{"compound": "CaHf3CoNi2Sb4Rh", "space_group": "Fdd2", "method": "ML-DFT-r2SCAN", "energy separation between the two lowest conduction bands [eV]": 0.05}